Surrogate-model predictions (not calculations):

ML-r²SCAN with HSE06 band edges run on Li5TaO5 (C2/m), Ti on Ta's site (remark: further charges may be stable) finished: acceptor level (0/-) above Ev = 1.13 eV
ML-r²SCAN run on Mo5Ge2Si (I4/mmm), (101) surface finished: r2SCAN Ead(NH3) = -1.16 eV
ML-HSE06 with spin–orbit coupling run on Al0.9375Ga0.0625As0.25P0.75/Ga0.8125In0.1875P heterostructure, strained to In0.1875Ga0.8125As (110) (remark: this method failed a lab check) finished: CBM of In0.1875Ga0.8125P relative to Al0.9375Ga0.0625As0.25P0.75 = 0.11 eV
ML-r²SCAN run on Rb3TaSb2(BO3)6 (R3) finished: optical dielectric constant calculated with r2SCAN = 2.82
ML-r²SCAN+rVV10 run on Bi3Ag3SrBa2S9 (P-1) (remark: without LO-TO splitting) finished: highest optical phonon frequency at Γ = 288 cm⁻¹
ML-r²SCAN run on amorphous ZrSiP (atomic ratio Zr:Si:P = 55:11:34) (remark: a learned potential made the glass) finished: formation energy relative to the pure elements = -1.00 eV/atom
ML-r²SCAN with HSE06 band edges run on LaZnSbO (P4/nmm), interstitial H, in the growth that favours it most (remark: further charges may be stable) finished: formation energy (EF = Eg/2) = 1.53 eV
ML-r²SCAN+rVV10 run on NiCeKS3 (P2_1/m) finished: unscreened plasma frequency = 0.96 eV
ML-r²SCAN+rVV10 run on amorphous Fe49Al23Y14Nb14 oxide (remark: a learned potential made the glass) finished: formation energy relative to the pure elements = -2.78 eV/atom
ML-DD-RSH-CAM run on HgSe2S4 (C2), S vacancy (remark: further charges may be stable) finished: donor level (+/0) above Ev = 0.51 eV
ML-r²SCAN+rVV10 run on Cd2TiZrMg2O8 (Pbam) finished: estimated bandgap energy = 2.88 eV
ML-r²SCAN+rVV10 run on SrRbCl2F (P2_1/m) finished: effective mass of electrons = 0.49 m_e
ML-r²SCAN+rVV10 run on Sb(0001)/MoO2(100) (remark: this method failed a lab check) finished: interfacial work of separation = 0.50 J/m2
ML-HSEsol run on ordered In0.6Al0.4As (C2) finished: static dielectric constant = 12.1
ML-r²SCAN+rVV10 run on amorphous Ba69Nb31 oxide (remark: a learned potential made the glass) finished: density (d) = 5.16 g/cm³
ML-r²SCAN run on NbNaK2O4 (I-4), (112) surface, from the bulk band edges finished: ionization potential (IP) = 4.87 eV
ML-r²SCANh run on GaSr2Cs3SiP8 (P1) finished: estimated bandgap energy = 2.21 eV
ML-r²SCAN+rVV10 run on Nb2GeP2O12 (C2) finished: estimated bandgap energy = 3.45 eV
ML-r²SCAN+rVV10 run on C15H13BrN2O (P2_1) finished: formation energy per atom = -0.05 eV/atom
ML-r²SCAN+rVV10 run on GeNb2MoS6 (P6_322) finished: formation energy per atom = -1.02 eV/atom
ML-r²SCAN run on Au3RhSr6 (P2_1/c) finished: modulus of rigidity (G) = 12.3 GPa
ML-r²SCAN+rVV10 with HSE06 band edges run on F-43m BeTe(111)B on P-3m1 SrZn2P2(0001), fit 2 finished: VBM of BeTe relative to SrZn2P2 = -0.29 eV
ML-r²SCAN with HSE06's shift run on amorphous Te56Al44 oxide (remark: a learned potential made the glass; this method failed a lab check) finished: estimated Tauc band gap = 3.86 eV
ML-r²SCAN run on C32H32N6O2 (P-1) finished: hole effective mass mh* = 10.2 m_e
ML-r²SCAN run on AlN(0001)–VSn2 interface finished: interfacial energy per unit area (γ_int) = 1.82 J/m2
ML-r²SCAN+rVV10 run on Cs2S2 (Cmmm) finished: estimated bandgap energy = 1.92 eV
ML-HSE run on BaPbP2O7 (Pnma) finished: estimated bandgap energy = 5.91 eV
ML-r²SCAN+rVV10 with HSE06 band edges run on Zr3AlN(001) (Cmcm)/CaO(100) (Fm-3m) (remark: this method failed a lab check) finished: Ec − EF at the interface = 1.24 eV
an ML model of the study of a defect (r²SCAN, against HSE06's band edges) run on Mg2PN3 (Cmc21), Ru on P's site (remark: further charges may be stable) finished: ΔEf of the defect at midgap under optimal growth conditions for its formation = 3.54 eV
ML-HSE run on Fe3Tl2S4 (Ibam), (011) surface, from the bulk band edges finished: ionization potential (IP) = 5.39 eV
ML-r²SCAN+rVV10 with HSE06 band edges run on LiF(100) (Fm-3m) deposited on BaAl2O4(0001) (P6_322) finished: VBM of LiF relative to BaAl2O4 = -2.56 eV
ML-HSE run on Sn5InAu4 (Immm) finished: estimated bandgap energy = 0.00 eV